Estimates from a network trained on simulations for possibly hypothetical materials (not simulated directly):

We ran ML-r²SCAN+rVV10 on a Ga2O3 (10-11) (R-3c)/AlN (10-10) (P63mc) stack (remark: this method failed a lab check) and found that its ideal work of separation (W_sep) is 2.7 J/m^2.
We ran ML-r²SCAN+rVV10 on a MoSe2 (0001) (P63/mmc)/InP (100) (F-43m) stack, lattice match 2 (remark: this method failed a lab check) and found that its ideal work of separation (W_sep) is 0.4 J/m^2.
When a Hf2S (0001) (P63/mmc)/ZnAl2Se4 (001) (I-4) stack is calculated with ML-r²SCAN+rVV10 (remark: this method failed a lab check), the ideal work of separation (W_sep) is 2.3 J/m^2.
When a MoSi2 (001) (I4/mmm)/ZrSiO4 (110) (I41/amd) stack is calculated with ML-r²SCAN+rVV10 (remark: this method failed a lab check), the ideal work of separation (W_sep) is 1.1 J/m^2.
We ran ML-r²SCAN+rVV10 on a Pd7Se2 (100) (P21/c)/K2SnCl6 (111) (Fm-3m) stack (remark: this method failed a lab check) and found that its ideal work of separation (W_sep) is 0.6 J/m^2.
We ran ML-r²SCAN+rVV10 on P-4m2 Si3Ge(112) [diamond structure (110)] on Im-3m Ta(100) (remark: this method failed a lab check) and found that its ideal work of separation (W_sep) is 3.9 J/m^2.
When a MgBr2 (0001) (P-3m1)/Ti5Si3 (10-11) (P63/mcm) stack is calculated with ML-r²SCAN+rVV10 (remark: this method failed a lab check), the ideal work of separation (W_sep) is 0.4 J/m^2.
We ran ML-r²SCAN+rVV10 on F-43m InP(110) on Immm Rb2PtS2(011) (remark: this method failed a lab check) and found that its ideal work of separation (W_sep) is 0.4 J/m^2.
We ran ML-r²SCAN+rVV10 on P63/mmc AlTi4N3(0001) on P-3m1 CaZn2As2(10-11) (remark: this method failed a lab check) and found that its ideal work of separation (W_sep) is 2.3 J/m^2.
We ran ML-r²SCAN+rVV10 on an Al2O3 (0001) (R-3c)/RbLaO2 (0001) (R-3m) stack (remark: this method failed a lab check) and found that its ideal work of separation (W_sep) is 1.0 J/m^2.
When a Ga2AsP (100) (P-4m2) [zincblende (110)]/CrO2 (110) (P42/mnm) stack, lattice match 4 is calculated with ML-r²SCAN+rVV10 (remark: this method failed a lab check), the ideal work of separation (W_sep) is 1.5 J/m^2.
We ran ML-r²SCAN+rVV10 on a SrIn2O4 (100) (Pnma)/Ge (100) (Fd-3m) stack (remark: this method failed a lab check) and found that its ideal work of separation (W_sep) is 1.8 J/m^2.